the interface between Hf5Ge3 and GaN (000-1) was studied in ML-DFT-r2SCAN, where its interfacial energy equals 0.6 J/m^2.